1. rhombohedral Hf9N11Na (R-3m, rhombohedral): ML-DFT-PBEsol intrinsic resistivity at 300 K 46 micro-ohm cm